Machine-learning estimates (not first-principles results).

the aluminum chromium cobalt silicide Al7Cr48CoSi8 (space group Cmcm) was studied in ML-r²SCAN, where its predicted band gap equals 0.00 eV.
Within ML-r²SCAN, the (10-10) surface of Ta3Be14W7 (space group P-6m2) is found to have a surface energy of 3.11 J/m2.